Machine-learning estimates, not calculations

Task: estimate the surrogate r2SCAN+rVV10 result for PtSn(10-10)/CdTe(110) (remark: this method failed a lab check: work of separation).
Answer: interfacial work of separation 0.74 J m⁻²

Q: What does surrogate r2SCAN+rVV10 give for TaC(100)/NbTe4(100)?
A: The interfacial work of separation is 0.77 J m⁻².

Task: estimate the surrogate r2SCAN+rVV10 result for Ta(110)/HgIn(11-20).
Answer: interfacial work of separation 2.53 J m⁻²

Q: What does surrogate r2SCAN+rVV10 give for Cmcm SrSn(001) on P63/mmc Co(10-11)?
A: The interfacial work of separation is 1.9 J m⁻².